Crystal & Symmetry & Method & Result \\
\hline
PtBa8Si2O14 & C2 & ML-HSE & estimated lowest direct bandgap including spin-orbit interaction 3.80 eV \\
ordered SrCa2Sb1.5As0.5 & P2_1/c & ML-r2SCAN+rVV10 shifted to the HSE06 gap & zero-frequency electronic birefringence Δn(0) 0.067 \\
NpNiBaS3 & I-4m2 & ML-r²SCAN & TMF 290 K \\
In5NbPr(101) surface & P4/mmm & ML-r²SCAN & tensile surface stress τ averaged over in-plane directions 1.21 N/m \\
Ni2La & Cmmm & ML-r²SCAN & real dielectric function ε1(633 nm) 0.8 \\
BaSrZn2H4Br4 & I41/a & ML-r2SCAN+rVV10 & valence-band separation Ev1 − Ev2 0.028 eV \\
Ca3Pt4Mg8 & Fm-3m & ML-r²SCAN & estimated Eg (with SOC) 0.00 eV \\
RhZr3Sn3Sb2 & P-62m & ML-r²SCAN & Drude plasma energy (maximum over directions) 3.17 eV \\